Estimated by a model fitted to DFT

1. trigonal AgScSe2 (10-14) covered by orthorhombic ZrPtGe (100): ML-estimated r2SCAN+rVV10 (remark: this method failed a lab check: work of separation) work of separation 2.7 J/m²
2. orthorhombic Sr2GeSe4 (010) covered by cubic thorium (111): ML-estimated r2SCAN+rVV10 (remark: this method failed a lab check: work of separation) work of separation 1.9 J/m²